Estimates for ideal, clean interfaces

{"compound": "cubic CeO₂(111) grown on rhombohedral KHoS₂(0001)", "method": "estimated r2SCAN+rVV10", "work of separation per unit area [J m-2]": 0.39}
{"compound": "Fm-3m Al(100) on R-3m RbYS2(10-11)", "method": "estimated r2SCAN+rVV10", "remark": "this method failed a lab check: work of separation", "work of separation per unit area [J m-2]": 0.31}
{"compound": "Pm-3m ScAl3(100) on I4/mcm V5Si3(100)", "method": "estimated r2SCAN+rVV10", "work of separation per unit area [J m-2]": 3.57}
{"compound": "cubic HoTl(110) grown on cubic YbHg(111)", "method": "estimated r2SCAN+rVV10", "work of separation per unit area [J m-2]": 1.82}